| Formula | Method | Remark | Barrier height Φ$_{Bn}$ [eV] |
|---|---|---|---|
| YPt$_{2}$(110) on hexagonal GaN(11-20) | ML-r2SCAN+rVV10 with HSE06 band edges | this method failed a lab check | 1.20 |
| TiC(100) on FeSi$_{2}$(110) | ML-r2SCAN+rVV10 with HSE06 band edges | this method failed a lab check | 0.93 |
| LaRu$_{2}$(100) on CaF$_{2}$(111) | ML-r2SCAN+rVV10 with HSE06 band edges | this method failed a lab check | 2.43 |
| TiRu(110) on BaTi$_{2}$O$_{5}$(001) | ML-r2SCAN+rVV10 with HSE06 band edges | this method failed a lab check | 0.27 |
| Ti$_{3}$Al(10-10) on CaZn$_{2}$P$_{2}$(0001) | ML-r2SCAN+rVV10 with HSE06 band edges | this method failed a lab check | 0.72 |
| Cu(110) on AgCl(100) | ML-r2SCAN+rVV10 with HSE06 band edges | this method failed a lab check | 0.87 |
| Ag$_{3}$Sn(001) on Cu$_{3}$NbSe$_{4}$(100) | ML-r2SCAN+rVV10 with HSE06 band edges | this method failed a lab check | 0.75 |
| Pb(111) on Ag$_{3}$AsSe$_{3}$(11-20) | ML-r2SCAN+rVV10 with HSE06 band edges | this method failed a lab check | 0.81 |
| Mo$_{2}$C(101) on hexagonal BN(0001) | ML-r2SCAN+rVV10 with HSE06 band edges | this method failed a lab check | 1.97 |
| I4/mcm CoSn2(101) on P63/mmc WSe2(0001) | ML-r2SCAN+rVV10 with HSE06 band edges | this method failed a lab check | 0.63 |
| Ti$_{5}$Si$_{4}$(100) on La$_{2}$TiO$_{5}$(001) | ML-r2SCAN+rVV10 with HSE06 band edges | this method failed a lab check | 0.91 |
| Ta$_{4}$AlC$_{3}$(0001) on cubic ZrO$_{2}$(111) | ML-r2SCAN+rVV10 with HSE06 band edges | this method failed a lab check | 0.95 |